Output of a DFT surrogate for known or invented materials (not calculations):

| Compound | Symmetry | Case | Theory | Remark | (0/−1) level relative to the valence band maximum [eV] |
|---|---|---|---|---|---|
| K2Se4TlV | I-42m | selenium vacancy defect (Va_Se) | ML-r2SCAN with HSE06 band edges | further charges may be stable | 1.81 |
| CaGa2O4 (calcium gallate) | P21/c | gallium vacancy defect (VGa) | ML-r2SCAN with HSE06 band edges | further charges may be stable | 2.13 |
| BaTe2 (barium ditelluride) | I4/mcm | oxygen at the tellurium position (OTe) | ML-r2SCAN+rVV10 with HSE06 band edges | further charges may be stable | 0.52 |
| CdSiAs2 | I-42d | As vacancy | ML-DD-RSH-CAM | further charges may be stable | 0.53 |
| ordered AgIn0.5Al0.5Te2 | I-4 | nitrogen at the tellurium position (NTe) | ML-DFT-HSE06 | further charges may be stable | 0.03 |
| Cd3STe2 | P31m | sulfur self-interstitial (S_i) | ML-r2SCAN with HSE06 band edges | further charges may be stable | 1.08 |
| Pr2(HSiO3)3·H2O | P21/c | niobium at the praseodymium position (NbPr) | ML-DFT-HSE06 | further charges may be stable; 4f levels left out | 5.00 |
| HfO2 (hafnium oxide) | Pnma | vanadium at the hafnium position | ML-r2SCAN with HSE06 band edges | further charges may be stable | 2.19 |
| BeCl2 (beryllium chloride) | Ibam | aluminum at the beryllium position (AlBe) | ML-DFT-HSE06 | further charges may be stable | 5.64 |
| AsMgPSn | I212121 | arsenic vacancy defect (VAs) | ML-DFT-HSE06 | further charges may be stable | 0.92 |
| O25Ti5V6 | R-3 | titanium self-interstitial (Ti_i) | ML-r2SCAN with HSE06 band edges | further charges may be stable | 3.39 |
| AgSe2Tm | P212121 | fluorine at the selenium position (FSe) | ML-r2SCAN with HSE06 band edges | further charges may be stable; 4f levels left out | 1.72 |
| As4Pd4Ti3 | I-42m | arsenic vacancy defect (VAs) | ML-DD-RSH-CAM | further charges may be stable | 0.66 |
| CdAl2S4 (cadmium thioaluminate) | I-4 | sulfur vacancy defect (VS) | ML-DD-RSH-CAM | further charges may be stable | 4.05 |
| AlO8VW2 | P2/c | nickel at the aluminum position (Ni_Al) | ML-DFT-HSE06 | further charges may be stable | 0.67 |
| monoclinic strontium zinc tungstate | - | hydrogen interstitial defect (H_i) | ML-DFT-HSE06 | further charges may be stable | 4.23 |
| AlCaO5Ta | C2/c | manganese at the tantalum position (MnTa) | ML-DFT-HSE06 | further charges may be stable | 0.64 |
| CaF2 | Pnma | Na on Ca's site | ML-DD-RSH-CAM | further charges may be stable | 3.20 |
| ZnTa2O6 | P42/mnm | Cr on Zn's site | ML-r2SCAN with HSE06 band edges | further charges may be stable | 4.05 |
| CuGaO3SSr2 | P4/nmm | arsenic at the oxygen position (AsO) | ML-r2SCAN with HSE06 band edges | further charges may be stable | 0.88 |
| CsNaO3Ti | Cmcm | oxygen self-interstitial (O_i) | ML-r2SCAN with HSE06 band edges | further charges may be stable | 2.88 |
| CrSF | P21/m | F vacancy | ML-DD-RSH-CAM | further charges may be stable | 2.44 |
| Ag2BeSnS4 | I-4 | Be vacancy | ML-r2SCAN with HSE06 band edges | further charges may be stable | 0.68 |
| LaLu2ScTe6 | Cmc21 | Zr on Lu's site | ML-r2SCAN with HSE06 band edges | further charges may be stable | 1.21 |
| K2ZrSi3O9 | P63/m | N on O's site | ML-DD-RSH-CAM | further charges may be stable | 4.66 |
| ordered AgAlTe1.5Se0.5 | C2 | tellurium vacancy defect (VTe) | ML-DD-RSH-CAM | further charges may be stable | 1.49 |
| ordered AgSn0.5Ge0.5S2 | Pmn21 | nitrogen at the sulfur position (NS) | ML-DD-RSH-CAM | further charges may be stable | 0.50 |
| GeHf3O8 | I-42m | copper at the hafnium position (CuHf) | ML-r2SCAN with HSE06 band edges | further charges may be stable | 1.41 |
| Ca2In2S5 | P-3m1 | sulfur vacancy defect (VS) | ML-r2SCAN+rVV10 with HSE06 band edges | further charges may be stable | 1.84 |
| CdSb2Si | I-42d | carbon at the antimony position (CSb) | ML-r2SCAN+rVV10 with HSE06 band edges | further charges may be stable | 0.00 |
| Cu2GeS4Sr | P3221 | phosphorus at the sulfur position (PS) | ML-DD-RSH-CAM | further charges may be stable | 1.33 |
| GdHMg3Ni3O7 | P3m1 | lithium at the magnesium position (LiMg) | ML-r2SCAN with HSE06 band edges | further charges may be stable | 0.77 |